Estimates, from a fitted model

For each compound: ML-estimated volume per atom [Å³ per atom]; ML-estimated tensile modulus [GPa]; ML-estimated Vickers hardness H_V [GPa]; ML-estimated thermal conductivity [W/(m K)]; ML-estimated formation enthalpy [eV/atom]
CaH10C6O2N2 | 9.2, 28, 1.97, 1.77, -0.45
AlHF [P21/c] | 11.6, 61, 3.54, 6.9, -1.62
Cu6Sb5Br7 | 26, 33, 1.61, 1.35, -0.40
Li2MoSeO3 | 16.4, 39, 2.70, 2.02, -1.89
Mg2O8SrV2 | 12.2, 130, 6.4, 2.57, -2.88
Cl4CuF4O2Rb2 | 20, 21, 1.21, 0.81, -1.32
AlLa2Ti2 | 25, 72, 3.07, 3.13, -0.20
Na4TbF8 | 13.3, 63, 1.86, 2.47, -3.43
FC5SBrN3Cl [P21/c] | 16.8, 13, 1.39, 1.63, 0.08
CdPtS6Sr3 | 23, 73, 2.80, 0.90, -1.52
Bi9Cd4Ti9 | 23, 80, 2.47, 1.70, -0.28
As2CaH4Te | 17.2, 30, 1.97, 1.80, -0.31
Mo5O16Sc2 | 15.2, 68, 6.1, 3.68, -2.41
Hf0.75Pd0.25Br3.1 [P6_3/mcm] | 32, 18, 1.06, 0.68, -1.45
Sr2Mn3As4Cu2S16 | 22, 47, 2.19, 1.08, -0.69
BaPr2Zn0.96Cu0.04O5 | 14.9, 150, 7.7, 1.91, -3.12
Zn0.88Mg0.12O [P6_3mc] | 12.0, 120, 5.2, 13.6, -1.95
MnCuSi16N2ClO3 | 17.8, 100, 7.1, 5.1, -0.54
GdLi3Mo2O6 | 10.3, 160, 5.7, 3.56, -2.42
Cl6H5OSbSi7 | 22, 17, 2.07, 2.11, -0.66
GeLuSe4Tl [I-4] | 27, 37, 1.70, 0.60, -0.95
C8S5F [P21] | 16.1, 15, 2.43, 3.45, 0.17
C2N2Pt | 16.9, 33, 2.90, 7.0, 0.29
Ba2NiO2Rb2Te2 | 29, 39, 2.20, 1.02, -1.74